A fitted model's guesses for real and hypothetical materials (not calculations)

ML-r2SCAN run on PtPdIn8MgSr5 (R-3m) finished: plasma frequency = 3.24 eV
ML-r2SCAN run on Pd11Co7AlSc7Hf7 (Amm2) finished: plasma frequency = 2.36 eV
ML-r2SCAN run on Ni8Cu12TiCa3 (Amm2) finished: plasma frequency = 3.08 eV
ML-r2SCAN run on Tb6Ga3Si2Mo8Pt18 (C2/m) finished: plasma frequency = 2.09 eV
ML-r2SCAN run on Ru2MnS9 (P4/mmm) finished: plasma frequency = 1.92 eV
ML-r2SCAN run on Ga2Ni4MgSc (P4/mmm) finished: plasma frequency = 5.10 eV
ML-r2SCAN run on Zr3Hf4N (R-3m) finished: intraband plasma energy at the r2SCAN level = 3.07 eV
ML-r2SCAN run on CaNiPdSi2 (I-4m2) finished: plasma frequency = 5.36 eV
ML-r2SCAN run on AuCuPdZr (Pmn2_1) finished: plasma frequency = 3.77 eV
ML-r2SCAN run on CoFeHfSi2 (I-4m2) finished: plasma frequency = 4.31 eV
ML-r2SCAN run on Zn3Pt4Mg7 (C2/m) finished: plasma frequency = 5.44 eV
ML-r2SCAN run on NbPdIrZn (F-43m) finished: plasma frequency = 2.80 eV
ML-r2SCAN run on Ag12Ga4Zn4Ca3Te (Cmmm) finished: plasma frequency = 4.63 eV
ML-r2SCAN run on ZrCu2Sc3 (P2_1/m) finished: plasma frequency = 2.10 eV
ML-r2SCAN run on V5Ni4P4 (I4/m) finished: plasma frequency = 2.01 eV
ML-r2SCAN run on Ca2NiOsSn4 (Amm2) finished: plasma frequency = 3.63 eV
ML-r2SCAN run on Co16FeMn7Si8 (Fm-3m) finished: plasma frequency = 3.91 eV
ML-r2SCAN run on InNiSc2C (P4/mmm) finished: plasma frequency = 4.00 eV
ML-r2SCAN run on Rh2Sn3NiFe2Zr9 (C2) finished: plasma frequency = 1.79 eV
ML-r2SCAN run on Cr3Ni7 (Pmm2) finished: plasma frequency = 2.35 eV
ML-r2SCAN+rVV10 run on PSPd (F-43m) finished: plasma frequency = 4.40 eV
ML-r2SCAN run on Sn2RhHf6 (P-62m) finished: plasma frequency = 3.86 eV
ML-r2SCAN run on NbIr (P4/mmm) finished: plasma frequency = 7.82 eV
ML-r2SCAN run on Y2Al3Cu16SiPd6 (P4/mmm) finished: plasma frequency = 4.39 eV